The following values are all machine-learning estimates of the named functional's results, rather than calculations or measurements. Some random noise has been added.

This section concerns the interface between Sn(100) and TaSi2(10-11) (C40 type) containing 13.5 manganese atoms per square nanometre (remark: this method has passed no lab check, and failed one on pairs that react), whose relaxed separation energy per unit area in ML-predicted r²SCAN+rVV10 is about 2.73 J/m2.
Next is AgMg(110)/MoB(112) (α-MoB type) with chlorine impurities at 2.6e14 cm⁻² between film and substrate (remark: not checked against measurements), where ML-predicted DFT (r2SCAN) puts the relaxed adhesion energy (work per area to split the interface, minimized over which surface keeps the impurity) at 1.3 J/m2.
As for Ir(001) bonded to TiO2-terminated BaTiO3(001) (cubic perovskite type) with carbon at a coverage of 0.67 ML in between (remark: not checked against measurements), the relaxed work of separation (cost per unit area of detaching the film, with the impurity on the more favourable face) with ML-predicted DFT (r2SCAN) comes out at 1.1 J/m2.
The ML-predicted r²SCAN+rVV10 number for the relaxed adhesion energy (work per area to split the interface, minimized over which surface keeps the impurity) of an overlayer of Nb(110) on YB-terminated YB2(11-21) (aluminium diboride type) with nitrogen at a dose of 1.1e15 cm^-2 at the buried interface (remark: this method has passed no lab check, and failed one on pairs that react) is 3.0 J/m2.
The ML-predicted DFT (r2SCAN) data give the interfacial work of separation for the Pt(001)/In2O3(0001) (corundum structure) junction incorporating 3.8 atoms of hydrogen per square nanometre (remark: not checked against measurements) as 1.1 J/m2.
We consider the Ni(111)/Y2SiO5(-111) (X2 oxyorthosilicate type) interface after the addition of an amount of zirconium equivalent to 0.38 ML (remark: not checked against measurements), for which the ML-predicted DFT (r2SCAN) interfacial work of separation (both surfaces relaxed, impurity retained by the one that binds it more strongly) is 1.8 J/m2.
ML-predicted r²SCAN+rVV10 | TiAl(101) on PtCoO2(01-12) (delafossite type) with hydrogen at 0.95 monolayer coverage trapped beneath the film (remark: this method has passed no lab check, and failed one on pairs that react) | relaxed film-substrate work of separation | 2.0 J/m2
At the ML-predicted DFT (r2SCAN) level, the work of adhesion (energy per area to part the interface into relaxed surfaces, leaving the impurity where the energy is lower) for Cd(0001)/YF3(010) (β-YF3 type) with 10.8 magnesium atoms per square nanometre between film and substrate (remark: not checked against measurements) is about 0.3 J/m2.
For Rh(111)/Ni2B(101) (CuAl2 type) with nitrogen at 9.4 atoms per nm² between film and substrate (remark: this method has passed no lab check, and failed one on pairs that react), the work of separation at the ML-predicted r²SCAN+rVV10 level of theory is 3.02 J/m2.
The ML-predicted DFT (r2SCAN) value of the work of adhesion (energy per area to part the interface into relaxed surfaces, leaving the impurity where the energy is lower) for an overlayer of Pd(111) on ZnO(11-20) (wurtzite type) with 0.85 ML of carbon at the buried interface (remark: not checked against measurements) is 0.37 J/m2.
Method: ML-predicted DFT (r2SCAN); property: relaxed work of separation; structure: an interface holding 7.2e14 zirconium atoms per square centimetre between Ni(111) and AlF3(11-20) (rhombohedral trifluoride type) (remark: not checked against measurements); value: 1.00 J/m2.
Going by ML-predicted r²SCAN+rVV10, the work of separation for an interface holding boron at a coverage of 0.75 ML between Cu(001) and MoSi2(001) (molybdenum disilicide type) (remark: this method has passed no lab check, and failed one on pairs that react) should be 3.4 J/m2.
Using ML-predicted DFT (r2SCAN), we find that the work of separation (relaxed separated slabs minus the joined interface, per unit area, with the impurity on its preferred side) for Cu(111)/YTaO4(010) (M′-fergusonite type) with 1.0e15 atoms/cm² of manganese between film and substrate (remark: not checked against measurements) is 1.04 J/m2.
We report the ML-predicted DFT (r2SCAN) film-substrate work of separation (including relaxation, with the impurity remaining on the surface where it is more stable) for Cu(001) on Pd2Si(11-21) (Fe2P type) with 4.7 carbon atoms per square nanometre between them (remark: not checked against measurements) as 2.1 J/m2.
Note on the interface between NiAl(110) and WB(112) (α-MoB type) containing carbon at 2.6 atoms per nm² (remark: not checked against measurements): relaxed work of adhesion with ML-predicted DFT (r2SCAN) is about 2.5 J/m2.
The short answer is that the ML-predicted DFT (r2SCAN) impurity-modified work of separation for W(110) bonded to Si-terminated Ti3SiC2(0001) (312 MAX type) with 0.83 ML of hydrogen in between (remark: not checked against measurements) is about 1.8 J/m2.
For the work of separation (relaxed, with the impurity staying on whichever surface gives the lower energy) for the Sr(001)/YSi(010) (CrB type) interface with 4.4 atoms of boron per square nanometre (remark: not checked against measurements), the ML-predicted DFT (r2SCAN) value is 1.48 J/m2.
